Estimated by a model fitted to DFT

CaCu5-type ThIr5(10-10)/trigonal CaCd2As2(10-11) by ML-r2SCAN+rVV10 (remark: this method failed a lab check: work of separation) -> interface separation energy 2.18 J m⁻²
cubic YPt3(100)/cubic Fe(100) by ML-r2SCAN+rVV10 -> interface separation energy 4.91 J m⁻²
Pm-3m ErMg(111) on Pm-3m LaPd3(111) by ML-r2SCAN+rVV10 -> interface separation energy 2.68 J m⁻²
antifluorite Rh2P(100)/cubic CdSe(100) by ML-r2SCAN+rVV10 (remark: this method failed a lab check: work of separation) -> interface separation energy 2.56 J m⁻²
Cd(0001) on V-ended V3Si(001) (A15 structure) by ML-r2SCAN+rVV10 (remark: this method has passed no lab check, and failed one on pairs that react) -> work of interfacial separation per unit area 2.25 J m⁻²
R32 Ni3S2(21-31) on I4/mmm NbPd3(112) by ML-r2SCAN+rVV10 -> interface separation energy 2.08 J m⁻²
Hf-terminated aluminium diboride-type HfB2(0001)/Os(0001) interface by ML-r2SCAN+rVV10 (remark: this method has passed no lab check, and failed one on pairs that react) -> work of interfacial separation per unit area 5.87 J m⁻²
CaF2-type NiSi2(110)/monoclinic HfSe3(10-1) by ML-r2SCAN+rVV10 (remark: this method failed a lab check: work of separation) -> interface separation energy 0.73 J m⁻²